| formula | symmetry | functional | predicted band gap [eV] |
|---|---|---|---|
| CoNiPtTi | P3m1 | ML-r2SCAN | 0.00 |
| AlCs2F6In | Fm-3m | ML-r2SCAN | 4.84 |
| Cu27Mg9Sr7Y5 | P21/m | ML-r2SCAN | 0.00 |
| RbLa4InTe4 | P-3m1 | ML-r2SCAN+rVV10 | 0.00 |
| Ta3Ga8SiB12Ir5 | C222 | ML-r2SCAN | 0.00 |
| HfSb2 | I4/mcm | ML-r2SCAN+rVV10 | 0.00 |
| BiCs2Ge3ScSe7 | Pm | ML-r2SCAN+rVV10 | 1.07 |
| NTiZr2 | Immm | ML-r2SCAN | 0.00 |
| CsO16SbTe3Zn4 | P2/m | ML-r2SCAN | 1.81 |
| CdCsSeTe2Tl | Cc | ML-r2SCAN+rVV10 | 1.01 |
| MnMo2O6 | P-31m | ML-r2SCAN+U | 0.57 |
| Ca2Ge4Rh3Ru | P-4m2 | ML-r2SCAN | 0.00 |
| RbHf2TiN4 | R3m | ML-r2SCAN | 0.00 |
| Ag7Al3Sr2 | P2/m | ML-r2SCAN | 0.00 |
| AuLaRh5Y9Zn24 | C2/m | ML-r2SCAN | 0.00 |
| AsRb3Se3 | P213 | ML-r2SCAN+rVV10 | 2.43 |
| O13Ru4Tl4 | F-43m | ML-r2SCAN | 0.00 |
| Al3Cs3F18Li2Ti | R3m | ML-TASK | 6.04 |
| K2CeAlSi4O12 | Cm | ML-r2SCAN+U | 2.03 |
| K2RaNpF8 | I-4m2 | ML-r2SCAN+U | 2.59 |
| Sr2BiTaO6 | P21 | ML-r2SCAN | 3.17 |
| FeRhScSn | F-43m | ML-r2SCAN | 0.00 |
| Ag6CsK2S3Se9V3 | P21 | ML-r2SCAN | 0.86 |
| SrYZr4Ti10N12 | P-6m2 | ML-r2SCAN | 0.00 |